Formula & Functional & Result \\
\hline
Pm-3m CsPbCl3(100) on Pnma Ca2Ge(001) & ML-r²SCAN+rVV10 with HSE06 band edges & valence band offset (CsPbCl$_3$ relative to Ca$_2$Ge) -1.69 eV \\
monoclinic HgCdO$_2$(100) deposited on cubic MgS(100) & ML-r²SCAN+rVV10 with HSE06 band edges & valence band offset (HgCdO$_2$ relative to MgS) -0.67 eV \\
Pnma NaMgF3(010) on I-4 Cu2ZnSnS4(001), fit 2 & ML-r²SCAN+rVV10 with HSE06 band edges & valence band offset (NaMgF$_3$ relative to Cu$_2$ZnSnS$_4$) -4.81 eV \\
cubic GaN(110) deposited on cubic PbS(100) & ML-r²SCAN+rVV10 with HSE06 band edges & valence band offset (GaN relative to PbS) -1.45 eV \\